Neural-network predictions for real and hypothetical materials (not first-principles results)

a-Zr-Al-Ti-O (cation ratio Zr:Al:Ti = 66:28:6) / ML-DFT-r2SCAN (remark: a learned potential made the glass) / total dielectric constant (electronic + ionic): 19.8